Output of a DFT surrogate for real and hypothetical materials.

[ML-r²SCAN] NiSrSi (Pnma, orthorhombic), (001)-oriented surface: energy of hydrogen adsorption with the regularized-restored SCAN (r²SCAN) functional = -0.39 eV
[ML-r2SCAN+rVV10] a-Si₀.₃₇C₀.₆₃ (density 2.315 g/cm³) (remark: a learned potential made the glass): modulus of elasticity = 188 GPa
[ML-r²SCAN] CdSrB₈O₁₄ (Pmn2₁, orthorhombic), at 300 K: isotopically pure lattice thermal conductivity = 5.6 W m⁻¹ K⁻¹
[ML-r²SCAN] amorphous Cu53Mg30Ca17 oxide (remark: a learned potential made the glass): static relative permittivity ε_r = 12.1